A fitted model's guesses for materials that may not exist (not calculations):

With ML-r2SCAN with HSE06's shift, we obtain for amorphous La81Al14Hf5 oxynitride with 54% N (remark: a learned potential made the glass; this method failed a lab check) an estimated Tauc gap of 2.76 eV. Calculations on TlSn₂TaS₆ (Pm) with ML-r2SCAN yield a shear modulus of 12.9 GPa. Calculations on orthorhombic MoP₂(010) grown on fcc Co(100) with ML-r2SCAN+rVV10 (remark: this method failed a lab check) yield a work of separation of 2.81 J/m². Calculations on calcium orthogermanate (I4₁/amd) with ML-r2SCAN, quasi-harmonic to first order yield a mean linear thermal expansion at 300 K by r2SCAN of 8.2 10⁻⁶/K. Calculations on ZnGaF₅ (P-42₁c) with ML-HSE06 yield an estimated band gap of 6.70 eV. With ML-HSEsol, we obtain for Mg₁₃AlTe₇S₇ (R3) a formation energy of -1.19 eV per atom. With ML-r2SCAN+rVV10, we obtain for ML ZrNCl/AuIn₂(111) a unrelaxed work of separation of 0.29 J/m². With ML-r2SCAN, we obtain for Y₂Ni₂Zn₃ (C2/m) a plasma frequency of 4.12 eV. With an ML model of a dielectric-dependent hybrid + spin-orbit coupling, we obtain for the junction between Sr₀.₅Ca₀.₅HfO₃ and SrZr₀.₂₅Sn₀.₇₅O₃ grown on LaGaO₃(001) (remark: this method failed a lab check) an electron barrier from the first layer into the second of -0.95 eV. With ML-r2SCAN, we obtain for YHfPdRh (I2₁2₁2₁) (remark: without LO-TO splitting) a highest zone-center phonon frequency of 191 cm⁻¹. With ML-r2SCAN, we obtain for Hf₂MnPd (P4/mmm) a bulk modulus of 157 GPa. With ML-r2SCAN+U, we obtain for the (10-11) face of Pb(CO₃)₂ (R-3) a surface energy of 0.41 J/m². Calculations on the junction between Zn₀.₈₇₅Cd₀.₀₆₂₅Mg₀.₀₆₂₅S and AlGaP (6.25% Al) grown on GaP(001) with ML-HSE06 + spin-orbit coupling (remark: this method failed a lab check) yield a hole barrier from the first layer into the second of -1.06 eV. Calculations on a-Si₂₇Mg₉.₅O₆₃.₅ with an ML model of a learned potential yield a density of 2.35 g/cm³. Calculations on BaGe₃P₃ (Pbam) with ML-r2SCAN+rVV10 yield an estimated band gap of 0.66 eV. Calculations on SrZr3CS5 (C2/m) with ML-r2SCAN yield a formation energy of -1.74 eV per atom. With ML-r2SCAN, we obtain for amorphous In19Sn12Se69 (remark: a learned potential made the glass) a static dielectric constant of 17.4. Calculations on Fr₂SiS₄ (C2/m) with ML-HSE06 yield an electronic permittivity of 3.58. With ML-r2SCAN, we obtain for a PtTa gate on amorphous ZrO₂, with 7 interfacial O atoms per nm² (remark: a learned potential made the glass) a unrelaxed work of separation of 3.37 J/m². With ML-r2SCAN+rVV10, we obtain for Ag3InF6 (Fmm2) a bulk modulus of 63 GPa. With ML-r2SCAN+rVV10 with HSE06 band edges, we obtain for the cubic Mg₂Ge(110)/monoclinic Te₂O₅(001) interface a valence offset (film less substrate) of 2.96 eV. With ML-r2SCAN+rVV10 with HSE06 band edges, we obtain for the rhombohedral LaAlO₃(01-12)/tetragonal AlInP₂(100) [zincblende (110)] interface a valence offset (film less substrate) of -2.12 eV. With ML-r2SCAN+U, we obtain for In₂Fe₃GeP₂O₁₂ (C2) a mean electron effective mass of 0.67 electron masses. Calculations on LaAu₂Zn₂ (Pna2₁) with ML-r2SCAN yield a bulk modulus of 91 GPa.